Properties predicted by machine learning:

crystal  space group  method  single-crystal elastic constant C13 [GPa]
As$_{6}$CrGe$_{2}$S$_{14}$  P1, No. 1  ML-r2SCAN  9
HfCo$_{6}$Ga  P4/mmm, No. 123  ML-r2SCAN  156
In3AsSe3  Cm  ML-r²SCAN+rVV10  23
LiNbS2  P63/mmc  ML-r2SCAN  32
Au3Sn2  R-3m  ML-r2SCAN  76
Rb$_{3}$Ti$_{2}$In$_{4}$  C2/m, No. 12  ML-r2SCAN  9
MnCrVSe$_{2}$S$_{2}$  Cm, No. 8  ML-r2SCAN  39
BaSr$_{2}$Hf$_{2}$S$_{7}$  P2$_{1}$2$_{1}$2$_{1}$, No. 19  ML-r2SCAN  39
Cs10KIn2CuSb2As4  P-1  ML-r²SCAN+rVV10  9
Ba2Pd3P3  Immm  ML-r2SCAN  59
Ca$_{2}$V$_{2}$O$_{7}$  C2/m, No. 12  ML-r2SCAN  67
Ra$_{2}$UO$_{2}$(PO$_{4}$)$_{2}$  P$\bar{1}$, No. 2  ML-r2SCAN  36
C$_{4}$H$_{4}$ClLiN$_{2}$S  P$\bar{1}$, No. 2  ML-r²SCAN+rVV10  10
CaNiCu$_{4}$  P$\bar{6}$m2, No. 187  ML-r2SCAN  77
Co$_{3}$ZnC$_{2}$  P6$_{3}$/mmc, No. 194  ML-r2SCAN  123
ZnIr$_{4}$Mn$_{5}$  Cmmm, No. 65  ML-r2SCAN  151